{"formula": "Pb(100)/1L Sb2Te3 contact", "xc": "ML-r2SCAN+rVV10", "unrelaxed work of separation [J/m²]": 0.40}